Estimated by a model fitted to DFT

m-HfO2, complex of substitutional In on the Hf sublattice and a missing Hf atom
functional: surrogate HSE06
remark: shallow levels aren't counted
E(+1/0) − E_VBM: 0.66 eV